Approximate values from a learned model (not calculations)

With ML-r2SCAN meta-GGA, we obtain for Ga3Sr3NaSi2N8 (space group No. 15) a shear modulus of 74 GPa. Calculations on Nb6Ca2BaO18 (space group No. 8) with ML-r2SCAN and HSE06 yield an electronic permittivity of 4.6.